However they are worded, all statements below give machine-learned estimates of the named method's results, not calculations or measurements. Some random noise has been added.

Entry for Pd(111) in contact with spinel-type MgAl2O4(001) across an interface containing 8.4 atoms of N per square nanometre (remark: this method failed a lab check: a work of adhesion's change between two substrates): ML-predicted r2SCAN+rVV10 relaxed work of separation (cost per unit area of detaching the film, with the impurity on the more favourable face) = 0.3 J/m².
The value we adopt for the ML-predicted r2SCAN+rVV10 relaxed work of separation (impurity left on the energetically preferred surface) of Au(111) in contact with rock salt-type NaF(001) across an interface containing 1.2e15 atoms/cm² of Cl (remark: this method failed a lab check: a work of adhesion's change between two substrates) is about 0.4 J/m².
If you need the relaxed separation energy per unit area for the CuAu(101)/TiSi2(111) (C54 structure) boundary decorated with an amount of O equivalent to 0.60 ML (remark: this method has passed no lab check, and failed one on pairs that react), ML-predicted r2SCAN+rVV10 gives 0.69 J/m².
Checked the ML-predicted r2SCAN+rVV10 impurity-modified work of separation for the interface between Pd(111) and Ta2C(01-12) (anti-CdI2 structure) containing O at a coverage of 0.29 ML (remark: this method has passed no lab check, and failed one on pairs that react) and got 1.9 J/m².
Within the ML-predicted r2SCAN approximation, the work of separation after relaxation for TiN(001) on CrB-type NbB(010) with an amount of O equivalent to 1/4 ML trapped beneath the film (remark: not checked against measurements) takes the value 1.2 J/m².
Entry for the In(101)/lithium niobate-type LiNbO3(11-20) junction incorporating 2.4 atoms/nm² of F (remark: this method failed a lab check: a work of adhesion's change between two substrates): ML-predicted r2SCAN+rVV10 relaxed separation work (lower of the values for leaving the impurity on the film or on the substrate) = about 1.0 J/m².
When CuAu(101) on Zr-ended aluminium diboride-type ZrB2(0001) with 3.8 atoms/nm² of F between them (remark: this method has passed no lab check, and failed one on pairs that react) is treated with ML-predicted r2SCAN+rVV10, the relaxed separation work is 2.2 J/m2.
Note that the ML-predicted r2SCAN interfacial work of separation for a film of Au(111) on RuO2(100) (rutile structure) with Zr at 10.3 atoms per nm² at the interface (remark: not checked against measurements) is 1.2 J/m2.
Property: relaxed separation work; system: a layer of Na(110) on a substrate of TaN-ended ε-TaN-type TaN(0001) with C at a dose of 3.2e14 cm^-2 sandwiched between them (remark: not checked against measurements); ML-predicted r2SCAN value: 1.6 J/m².
At the ML-predicted r2SCAN+rVV10 level, the relaxed film-substrate work of separation for NiGe(011) (MnP structure) coated with Bi(0001), with O at an areal density of 8.4 nm^-2 at the boundary (remark: this method has passed no lab check, and failed one on pairs that react) is 1.1 J/m².
Evaluating the work of separation for Al3Sc(111) on TiSi(001) (FeB structure) with 0.15 ML of C trapped beneath the film (remark: this method has passed no lab check, and failed one on pairs that react) with ML-predicted r2SCAN+rVV10 gives 2.4 J/m2.
We report the ML-predicted r2SCAN work of separation after relaxation for B-ended HfB2(0001) (aluminium diboride structure) coated with Al3Sc(111), with N at a coverage of 0.19 ML at the boundary (remark: not checked against measurements) as 2.58 J/m2.
At the ML-predicted r2SCAN+rVV10 level, the relaxed work of adhesion for the interface between TiN(001) and TaN(10-10) (tungsten carbide structure) containing 7.1e14 atoms/cm² of C (remark: this method has passed no lab check, and failed one on pairs that react) is 1.3 J/m².
